Machine-learning estimates, not calculations

[ML-estimated r²SCAN+rVV10] Cmc2₁ Si₂N₂O (110) on top of I4/mmm Ba₂ZrS₄ (001): work per unit area to separate the interface into two free surfaces = 2 J/m2
[ML-estimated r²SCAN+rVV10] Imm2 Cu₂SnTe₃ (121) on top of I4/mcm TiSb₂ (112): work per unit area to separate the interface into two free surfaces = 1.2 J/m2
[ML-estimated r²SCAN+rVV10] Fm-3m Ir(100) on I-4 Cu2ZnSnS4(100) (remark: this method failed a lab check: work of separation): work per unit area to separate the interface into two free surfaces = 2.9 J/m2
[ML-estimated r²SCAN+rVV10] Pa3̄ MgSe₂ (100) on top of Cmcm InBr (010): work per unit area to separate the interface into two free surfaces = 0.4 J/m2